Crystal & Theory & Remark & Result \\
\hline
In$_{0.4375}$Ga$_{0.5625}$P$_{0.5625}$Sb$_{0.4375}$/GaSb heterojunction on a (001) InAs substrate & ML-HSE06 + spin-orbit coupling & this method failed a lab check & CBM of GaSb relative to In$_{0.4375}$Ga$_{0.5625}$P$_{0.5625}$Sb$_{0.4375}$ 0.33 eV \\
AlSb$_{0.1875}$As$_{0.8125}$/In$_{0.5625}$Ga$_{0.4375}$As$_{0.8125}$P$_{0.1875}$ heterojunction on a (001) GaSb substrate & ML-HSE06 + spin-orbit coupling & this method failed a lab check & CBM of In$_{0.5625}$Ga$_{0.4375}$As$_{0.8125}$P$_{0.1875}$ relative to AlAs$_{0.8125}$Sb$_{0.1875}$ -0.67 eV \\
In0.875Ga0.125As/AlAs0.375Sb0.625 on InP(001) & ML-HSE06 + spin-orbit coupling & this method failed a lab check & CBM of AlAs$_{0.375}$Sb$_{0.625}$ relative to In$_{0.875}$Ga$_{0.125}$As 1.06 eV \\
In0.8125Al0.1875As0.75P0.25/InAs0.625P0.375 on In0.8125Ga0.1875P(110) & ML-HSE06 + spin-orbit coupling & this method failed a lab check & CBM of InAs$_{0.625}$P$_{0.375}$ relative to In$_{0.8125}$Al$_{0.1875}$As$_{0.75}$P$_{0.25}$ -0.19 eV \\
In0.25Al0.75N/Al0.5625Ga0.4375N on GaN(10−10) & ML-HSE06 + spin-orbit coupling & this method failed a lab check & CBM of Al$_{0.5625}$Ga$_{0.4375}$N relative to In$_{0.25}$Al$_{0.75}$N 0.52 eV \\
InP$_{0.1875}$As$_{0.8125}$/ZnTe$_{0.0625}$Se$_{0.9375}$ heterojunction on a (110) Ge$_{0.875}$Sn$_{0.125}$ substrate & ML-HSE06 + spin-orbit coupling & this method failed a lab check & CBM of ZnSe$_{0.9375}$Te$_{0.0625}$ relative to InAs$_{0.8125}$P$_{0.1875}$ 0.52 eV \\
InAs/Zn0.25Cd0.125Mg0.625S0.875Te0.125 on GaAs(001) & ML-HSE06 + spin-orbit coupling & this method failed a lab check & CBM of Zn$_{0.25}$Cd$_{0.125}$Mg$_{0.625}$S$_{0.875}$Te$_{0.125}$ relative to InAs 0.98 eV \\
Ge$_{0.375}$Si$_{0.625}$/Ge$_{0.5}$Si$_{0.5}$ heterojunction on a (110) Si substrate & ML-HSE06 + spin-orbit coupling & this method failed a lab check & CBM of Si$_{0.5}$Ge$_{0.5}$ relative to Si$_{0.625}$Ge$_{0.375}$ 0.02 eV \\
Ge$_{0.125}$Si$_{0.875}$/Si heterojunction on a (110) Si$_{0.5}$Ge$_{0.5}$ substrate & ML-HSE06 + spin-orbit coupling & this method failed a lab check & CBM of Si relative to Si$_{0.875}$Ge$_{0.125}$ -0.07 eV \\
Ga$_{0.4375}$Al$_{0.5625}$As/Al$_{0.25}$Ga$_{0.75}$As$_{0.5}$Sb$_{0.5}$ heterojunction on a (110) Si substrate & ML-HSE06 + spin-orbit coupling & this method failed a lab check & CBM of Al$_{0.25}$Ga$_{0.75}$As$_{0.5}$Sb$_{0.5}$ relative to Al$_{0.5625}$Ga$_{0.4375}$As -0.09 eV \\
Ga$_{0.4375}$In$_{0.5625}$As/Al$_{0.4375}$In$_{0.5625}$P heterojunction on a (001) InAs substrate & ML-HSE06 + spin-orbit coupling & this method failed a lab check & CBM of In$_{0.5625}$Al$_{0.4375}$P relative to In$_{0.5625}$Ga$_{0.4375}$As 0.77 eV \\
In0.875Al0.125As0.5P0.5/In0.125Al0.4375Ga0.4375As on InP(001) & ML-HSE06 + spin-orbit coupling & this method failed a lab check & CBM of In$_{0.125}$Al$_{0.4375}$Ga$_{0.4375}$As relative to In$_{0.875}$Al$_{0.125}$As$_{0.5}$P$_{0.5}$ 0.34 eV \\
Al$_{0.375}$In$_{0.625}$As/In$_{0.5}$Al$_{0.5}$As$_{0.0625}$P$_{0.9375}$ heterojunction on a (001) InP substrate & ML-HSE06 + spin-orbit coupling & this method failed a lab check & CBM of In$_{0.5}$Al$_{0.5}$As$_{0.0625}$P$_{0.9375}$ relative to In$_{0.625}$Al$_{0.375}$As 0.29 eV \\
In0.3125Ga0.6875As0.25P0.75/ZnS on Si0.59375Ge0.40625(001) & ML-HSE06 + spin-orbit coupling & this method failed a lab check & CBM of ZnS relative to In$_{0.3125}$Ga$_{0.6875}$As$_{0.25}$P$_{0.75}$ 0.08 eV \\
CdS/In0.125Al0.875As on InP(001) & ML-HSE06 + spin-orbit coupling & this method failed a lab check & CBM of In$_{0.125}$Al$_{0.875}$As relative to CdS 0.81 eV \\
Al0.25Ga0.75As0.8125P0.1875/Al0.4375Ga0.5625As on GaAs(001) & ML-HSE06 + spin-orbit coupling & this method failed a lab check & CBM of Al$_{0.4375}$Ga$_{0.5625}$As relative to Al$_{0.25}$Ga$_{0.75}$As$_{0.8125}$P$_{0.1875}$ 0.09 eV \\
Si$_{0.875}$Ge$_{0.0625}$Sn$_{0.0625}$/Ge$_{0.125}$Si$_{0.875}$ heterojunction on a (001) Si$_{0.03}$Ge$_{0.97}$ substrate & ML-HSE06 + spin-orbit coupling & this method failed a lab check & CBM of Si$_{0.875}$Ge$_{0.125}$ relative to Si$_{0.875}$Ge$_{0.0625}$Sn$_{0.0625}$ -0.09 eV \\
Ga$_{0.5625}$Al$_{0.4375}$As/Al$_{0.8125}$In$_{0.1875}$P heterojunction on a (110) InP substrate & ML-HSE06 + spin-orbit coupling & this method failed a lab check & CBM of In$_{0.1875}$Al$_{0.8125}$P relative to Al$_{0.4375}$Ga$_{0.5625}$As -0.01 eV \\
Ge/Ge$_{0.34375}$Si$_{0.65625}$ heterojunction on a (001) Si$_{0.25}$Ge$_{0.75}$ substrate & ML-HSE06 + spin-orbit coupling & this method failed a lab check & CBM of Si$_{0.65625}$Ge$_{0.34375}$ relative to Ge -0.45 eV \\
In$_{0.125}$Ga$_{0.875}$As$_{0.625}$Sb$_{0.375}$/Cd$_{0.6875}$Zn$_{0.3125}$Se heterojunction on a (110) GaAs substrate & ML-HSE06 + spin-orbit coupling & this method failed a lab check & CBM of Zn$_{0.3125}$Cd$_{0.6875}$Se relative to In$_{0.125}$Ga$_{0.875}$As$_{0.625}$Sb$_{0.375}$ -0.37 eV \\
In0.4375Ga0.5625As/In0.125Al0.875As0.9375Sb0.0625 on In0.41Al0.59As(001) & ML-HSE06 + spin-orbit coupling & this method failed a lab check & CBM of In$_{0.125}$Al$_{0.875}$As$_{0.9375}$Sb$_{0.0625}$ relative to In$_{0.4375}$Ga$_{0.5625}$As 0.70 eV \\
Ga$_{0.6875}$In$_{0.3125}$N/In$_{0.25}$Al$_{0.3125}$Ga$_{0.4375}$N heterojunction on a (0001) GaN substrate & ML-HSE06 + spin-orbit coupling & this method failed a lab check & CBM of In$_{0.25}$Al$_{0.3125}$Ga$_{0.4375}$N relative to In$_{0.3125}$Ga$_{0.6875}$N 0.53 eV \\
In0.25Al0.125Ga0.625As/In0.1875Al0.8125P on GaAs(001) & ML-HSE06 + spin-orbit coupling & this method failed a lab check & CBM of In$_{0.1875}$Al$_{0.8125}$P relative to In$_{0.25}$Al$_{0.125}$Ga$_{0.625}$As -0.03 eV \\
In0.875Al0.125As0.25P0.75/In0.8125Al0.1875As on InP(001) & ML-HSE06 + spin-orbit coupling & this method failed a lab check & CBM of In$_{0.8125}$Al$_{0.1875}$As relative to In$_{0.875}$Al$_{0.125}$As$_{0.25}$P$_{0.75}$ -0.25 eV \\